Estimates for ideal, clean interfaces

| Compound | Method | Work of separation [J/m²] |
|---|---|---|
| Fm-3m Pt(111) on Pnnm CuSe2(010) | ML-predicted r2SCAN+rVV10 | 2.01 |
| Sm2O2S(0001)/PtS(100) | ML-predicted r2SCAN+rVV10 | 1.17 |